Surrogate-model predictions

monoclinic HfO2 (P21/c), Ti at a site normally held by Hf in the first coordination shell of the Be interstitial | ML-estimated HSE06 | binding energy associated with Ti_Hf(-1) + Be_i(+1) → Ti_Hf–Be_i(0): 1.4 eV
3C-SiC, F_Si with a neighbouring V_Si in charge state -1 | ML-predicted r2SCAN | kinetic barrier to long-range diffusion: 5.8 eV